Values estimated by a neural network for real and hypothetical materials (not first-principles results)

compound & symmetry & theory & ρλ [×10⁻¹⁶ Ω m²] \\
\hline
Co$_{2}$CaGe & Pmma & ML-r²SCAN & 19.4 \\
Sn$_{5}$Y$_{3}$ & Cmcm & ML-r²SCAN & 25.6 \\